Nb8Si11 [P-6m2] by ML-DFT (r2SCAN) -> predicted energy band gap 0.00 eV
cubic ScF3(110) grown on tetragonal CuBSe2(103) by ML-r2SCAN+rVV10 with HSE06 band edges -> VBO (film − the substrate) -5.86 eV
NRu2Ta2 [I4/mmm] by ML-DFT (r2SCAN) -> formation energy -0.63 eV per atom
interface of InAs0.25P0.75 with In0.625Ga0.375As0.875Sb0.125 grown on GaSb(001) by ML-HSE06+SOC (remark: this method failed a lab check) -> CBO (second layer − the first layer) -0.30 eV
AgAsV4 [Cmmm] by ML-DFT (r2SCAN) -> plasma energy 2.74 eV
Mg2S3Zn [Cc] by ML-HSEsol -> ε∞ 4.18
LaY2Co2In2N3 [I4/mmm] by ML-DFT (r2SCAN) -> predicted energy band gap 0.00 eV
hexagonal GaS(0001) grown on tetragonal Ba4As2O(110) by ML-r2SCAN+rVV10 with HSE06 band edges -> VBO (film − the substrate) -1.97 eV
Ag3Sb on 6H-SiC(000-1) by ML-r2SCAN with HSE06 band edges (remark: this method failed a lab check) -> n-type SBH 2.41 eV
Zr–Sc–O glass (27 at.% Zr, 7.6 at.% Sc and 65.4 at.% O) by ML-r2SCAN+rVV10 (remark: a learned potential made the glass) -> formation energy -3.69 eV per atom
Ir(001) on MoSi2(001) (molybdenum disilicide structure) by ML-r2SCAN+rVV10 (remark: this method failed a lab check) -> work of separation 5.54 J/m^2
Co4Ga3Ge3 [P3m1] by ML-DFT (r2SCAN) -> elastic shear modulus 72 GPa
HfTa2P [I-4], P and Ta on each other's sites, charge: 0 by ML-r2SCAN+rVV10 -> swap energy ΔE_swap for two nearby atoms 3.30 eV
rhombohedral Bi2Te3(0001)/cubic InP(110) junction by ML-r2SCAN+rVV10 (remark: this method failed a lab check) -> work of separation 0.29 J/m^2
Zn(0001) coating on Zr-ended orthorhombic perovskite-type SrZrO3(101) by ML-r2SCAN+rVV10 with HSE06 band edges -> n-type SBH 1.93 eV
tantalum(IV) telluride (TaTe2) [P21/m], paired Ta-on-Te and Te-on-Ta antisites, charge: 0 by ML-r2SCAN+rVV10 -> swap energy ΔE_swap for two nearby atoms 4.57 eV
Fm-3m NaF(100) on P21/m Nb2Se3(10-1) by ML-r2SCAN+rVV10 (remark: this method failed a lab check) -> work of separation 0.24 J/m^2
monolayer MoSSe (S side down)/HfTe2 interface by ML-r2SCAN+rVV10 -> unrelaxed W_sep 0.26 J/m^2
TaGe2/O-terminated diamond(001) by ML-r2SCAN with HSE06 band edges (remark: this method failed a lab check) -> n-type SBH 3.30 eV
Al12Ta [Im-3], neutral Al vacancy, Al-rich by ML-DFT (r2SCAN) -> energy of formation 1.23 eV
interface of Hg0.25Zn0.75S0.1875Se0.8125 with Zn0.1875Mg0.8125S0.875Se0.125 grown on GaAs(110) by ML-HSE06+SOC (remark: this method failed a lab check) -> VBO (first layer − the second layer) 1.35 eV
Cd(0001) on HfO2(210) (polar orthorhombic hafnia structure) by ML-r2SCAN+rVV10 (remark: this method failed a lab check) -> work of separation 0.74 J/m^2
As3H8In9S28Sr6 [P21/m], (11-1) slab by ML-r2SCAN+rVV10 -> VBM depth below vacuum 5.47 eV
Ga9Ir3Pd14Sr8Zn6 [P-4m2] by ML-DFT (r2SCAN) -> bulk modulus B 89 GPa